Output of a DFT surrogate for known or invented materials (not calculations).

(111) HfCoAl5 surface [P4/mmm, no. 123] by ML-r2SCAN => work function 4.44 eV
ReMn6Os [P-31m, no. 162] by ML-PBEsol => bulk modulus 292 GPa
amorphous Mg28Se29In28Te15 by ML-r2SCAN+rVV10 (remark: a learned potential made the glass) => formation energy -0.72 eV/atom
amorphous HfZrYOxNy (Hf:Zr:Y = 70:16:14, O:N = 53:47) by ML-r2SCAN with HSE06's shift (remark: a learned potential made the glass; this method failed a lab check) => predicted Tauc gap 3.21 eV
body-centered cubic Ta, single sulfur impurity atom by ML-r2SCAN => heat of solution from its element -0.08 eV
amorphous Si0.56Sc0.44O1.78 by ML-r2SCAN (remark: a learned potential made the glass) => predicted gap with tail states 4.30 eV
Cd4B6O13 [I-43m], (211) surface by ML-r2SCAN => ionization potential 6.59 eV
(11-1) CaMnMgP2 surface [P2/m, no. 10] by ML-r2SCAN => ionization potential 3.78 eV
CuHg2InSe4 [I-4, no. 82], neutral vacant indium site, In-rich chemical potentials by ML-r2SCAN+rVV10 => formation energy 2.94 eV
NiZrTe3 [P63mc, no. 186] by ML-r2SCAN+rVV10 => predicted band gap 0.00 eV
(111) RuO2 surface [Pa-3, no. 205] by an ML model of the study of adsorption in HSE06 (starting from r2SCAN's structures) => adsorption energy of OH by HSE06 0.76 eV
PtSn4/ZnO(0001) by ML-r2SCAN => interface energy 0.92 J/m²
hexagonal SrAgP(10-14)/β-Lu2Si2O7(010) junction, fit 2 by ML-r2SCAN+rVV10 (remark: this method failed a lab check) => work of separation 1.41 J/m²
PdSi/GaN(000-1) by ML-r2SCAN with HSE06 band edges (remark: this method failed a lab check) => electron barrier 0.78 eV
Ge/Zn0.375Cd0.625S on Ge(110) by ML-HSE06 + spin-orbit coupling (remark: this method failed a lab check) => hole barrier from the first layer into the second 2.03 eV
Mn2BeAs2 [P42/nmc], As vacancy by ML-r2SCAN with HSE06 band edges (remark: further charges may be stable) => transition level above valence band (0/-1) 0.91 eV
(111) LiAlTe2 surface [P-4m2, no. 115] by ML-r2SCAN => surface energy 0.39 J/m²
Te6C5Br [C2/m, no. 12] by ML-r2SCAN => predicted band gap 0.00 eV
Si3Se4 [R-3, no. 148], at a temperature of 300 K by ML-r2SCAN => isotopically pure lattice thermal conductivity 1.86 W/(m K)
AlAsO4 [P3221, no. 154] by ML-HSE06 => electronic permittivity 2.48
SrHfO3/LaGa0.75Sc0.25O3 heterojunction (substrate: Sr0.5Pb0.5Sn0.25Ti0.75O3(001)) by an ML model of a dielectric-dependent hybrid + spin-orbit coupling (remark: this method failed a lab check) => hole barrier from the first layer into the second -0.43 eV
YLi/ZnO(0001) by ML-r2SCAN => interface energy -7.10 J/m²
amorphous Si0.7Sc0.3O1.85 by ML-r2SCAN (remark: a learned potential made the glass) => predicted gap with tail states 4.33 eV
Be2InSi2N5 [R-3m, no. 166] by ML-r2SCAN => static dielectric constant 11.4
Bi(0001)–MoS2 monolayer interface by ML-r2SCAN+rVV10 => unrelaxed work of separation 0.30 J/m²
SrZr0.25Sn0.75O3/KTaO3 heterojunction (substrate: K0.5Ag0.5NbO3(001)) by an ML model of a dielectric-dependent hybrid + spin-orbit coupling (remark: this method failed a lab check) => hole barrier from the first layer into the second -0.40 eV
Ca3Cu4Zn2 [C2/m, no. 12] by ML-r2SCAN => formation energy -0.16 eV per atom
Ca5PuBi2O10 [P1, no. 1] by ML-r2SCAN => electronic permittivity 4.45
Rb8TaAu4Br2Cl7 [P2/m] by ML-r2SCAN+rVV10 (remark: without LO-TO splitting) => highest zone-center phonon frequency 262 cm⁻¹
amorphous As42Sb58 by ML-HSE06 (remark: a learned potential made the glass) => predicted gap without tail states 1.28 eV
amorphous Ag12Ge12Te44S32 by ML-r2SCAN+rVV10 (remark: a learned potential made the glass) => density 5.07 g/cm³
Pt(001) bonded to MoN(10−11) (δ-MoN type) by ML-r2SCAN+rVV10 (remark: this method failed a lab check) => work of separation 4.01 J/m²